The numbers that follow are not calculations or measurements: all are machine-learned estimates of what the specified method would give. Some random noise has been added.

In the estimated hybrid DFT (HSE06) description of an empty Te lattice site next to Al at a site normally held by Te in MoTe2 monolayer, the pair binding energy (energy of the isolated neutral defects minus that of the neutral pair) is 0.51 eV.
In the estimated r2SCAN+rVV10 description of the Bi(0001)/baddeleyite-structured ZrO2(001) boundary decorated with Cl at a dose of 1.1e15 cm^-2 (remark: this method failed a lab check: a work of adhesion's change between two substrates), the separation energy per unit area (after relaxation, impurity kept on the side that minimizes the energy) is about 0.5 J/m^2.
The estimated DFT (r2SCAN) value of the segregation energy (best interface site versus semiconductor bulk, negative values favour pile-up) for an interface between Pb (fcc) and Si(111) containing interstitial O (remark: an idealized interface) is about -0.53 eV.
The estimated hybrid DFT (HSE06) value of the pairing energy for neutral pair from neutral constituents (positive means attraction) for the Ta_{Sc}–Si_{Sc} center in cubic Sc₂O₃ is -0.5 eV.
For Cr on Ge's site next to Ru on Ge's site in zinc-blende SiGe (F-43m, an ordered alloy), the estimated hybrid DFT (HSE06) binding energy (positive if they attract) (between neutral defects) is 0.3 eV.
The estimated r2SCAN+rVV10 prediction for the relaxed interfacial work of separation of an overlayer of W(110) on Hf-terminated SrHfO3(101) with Mn impurities at 1.5e14 cm⁻² at the buried interface (remark: this method failed a lab check: a work of adhesion's change between two substrates) is 2.4 J/m^2.
In this work, the best-site segregation energy for the Cu interstitial in the interfacial region of HfMo2/Si(110) (remark: an idealized interface) at the estimated DFT (r2SCAN) level is -2.6 eV.
In estimated hybrid DFT (HSE06), the binding energy (energy released on pairing) for neutral pair from neutral constituents associated with the B-Br pair (B_i–Br_Ge) in zincblende Si0.5Ge0.5 (F-43m, ordered alloy) is 3.5 eV.
Using estimated DFT (r2SCAN), we find that the relaxed work of separation (cost per unit area of detaching the film, with the impurity on the more favourable face) for the Co(0001)-on-CaF2(111) interface carrying a sheet density of 1.0e15 C atoms per cm² (remark: not checked against measurements) is about 0.3 J/m^2.
In estimated DFT (r2SCAN), the bulk-to-interface transfer energy (dopant energy at the best interface site minus that in the semiconductor) associated with As at a site normally held by Si at the boundary between Si(001) and a film of NbCrN (remark: an idealized interface) is -1.0 eV.
Note on a complex of a vanadium-on-silicon substitution and a niobium-on-silicon substitution in zinc-blende Si₀.₅Ge₀.₅ (alloy in an ordered configuration): pairing energy (neutral pair from neutral constituents, energy cost of separating the pair) with estimated hybrid DFT (HSE06) is about 0.7 eV.
As for a vacancy of Mg next to Bi on Mg's site in MgO (Fm-3m), the Eb (isolated defects minus complex) for neutral pair from neutral constituents with estimated hybrid DFT (HSE06) comes out at 5.0 eV.
At the estimated DFT (r2SCAN) level, the bulk-to-interface transfer energy (dopant energy at the best interface site minus that in the semiconductor) for the HfMo2 (relaxed from COD 1522747)/Si(001) heterointerface hosting the Ta interstitial (remark: an idealized interface) is -3.8 eV.
